These calculated values have been blurred a little, so none is exact.

Within the approximate HSE06 approximation, the pairing energy (neutral defects, > 0 is attractive) for a Mg–Ge defect pair (Mg<sub>C</sub>–Ge<sub>C</sub>) in cubic diamond (carbon) takes the value about 2.41 eV.
With exchange and correlation described by approximate HSE06, the pairing energy (neutral defects, > 0 is attractive) for In on Ga's site next to Si on Ga's site in zinc-blende GaAs (F-43m) is about 0.6 eV.
The approximate HSE06 pairing energy (neutral defects, > 0 is attractive) for a Se–N defect pair (Se<sub>S</sub>–N<sub>S</sub>) in 2H-molybdenum disulfide (P6<sub>3</sub>/mmc) is -0.03 eV.
Question: For an In–Cd defect pair (In<sub>Ga</sub>–Cd<sub>Ga</sub>) in hexagonal gallium nitride, what is the pairing energy (neutral defects, > 0 is attractive) in approximate HSE06? Answer: about 0.2 eV.
For a F–Si defect pair (F<sub>i</sub>–Si<sub>C</sub>) in 4H-silicon carbide, the approximate HSE06 pairing energy (neutral defects, > 0 is attractive) is about 1.39 eV.
The entry for a Sn–Si defect pair (Sn<sub>In</sub>–Si<sub>In</sub>) in cubic indium oxide records the approximate HSE06 pairing energy (neutral defects, > 0 is attractive) as about -0.1 eV.
Approximate HSE06 puts the pairing energy (neutral defects, > 0 is attractive) for a vacancy–Al defect pair (Vac<sub>Sr</sub>–Al<sub>Ti</sub>) in tetragonal strontium titanate (I4/mcm) (remark: sensitive to the host's soft mode; the perfect host can distort, which the reference lacks; the host may rearrange around Al_Ti–v_Sr(0); the host may rearrange around v_Sr(0)) at about -0.12 eV.
Based on approximate HSE06, the pairing energy (neutral defects, > 0 is attractive) for Zr on Sc's site next to a vacancy of O in cubic Sc2O3 (Ia-3) is estimated at 0.4 eV.
Evaluating the pairing energy (neutral defects, > 0 is attractive) for Zr on Al's site next to interstitial H in wurtzite AlN (P63mc) with approximate HSE06 gives about 3.46 eV.
Modelling a F–Cl defect pair (F<sub>O</sub>–Cl<sub>O</sub>) in β-gallium oxide with approximate HSE06, one finds that the pairing energy (neutral defects, > 0 is attractive) is -0.38 eV.
This section concerns a Zn–F defect pair (Zn<sub>In</sub>–F<sub>O</sub>) in bixbyite indium oxide, whose pairing energy (neutral defects, > 0 is attractive) in approximate HSE06 is 2.23 eV.
With exchange and correlation described by approximate HSE06, the pairing energy (neutral defects, > 0 is attractive) for a Zr–Sr defect pair (Zr<sub>Hf</sub>–Sr<sub>Hf</sub>) in m-hafnium oxide (remark: the host may rearrange around Sr_Hf(0)) is about -0.55 eV.
For a system consisting of In on Ge's site next to Sn on Ge's site in diamond-cubic Ge (Fd-3m), the approximate HSE06 pairing energy (neutral defects, > 0 is attractive) is -0.17 eV.
In the case of a vacancy–La defect pair (Vac<sub>O</sub>–La<sub>Zr</sub>) in HZO (Pc, ordered alloy phase), the pairing energy (neutral defects, > 0 is attractive) from approximate HSE06 is about 4.0 eV.
For Al on Si's site next to Al on Si's site in beta-Si3N4 (P63/m), we find the approximate HSE06 pairing energy (neutral defects, > 0 is attractive) to be about 0.44 eV.
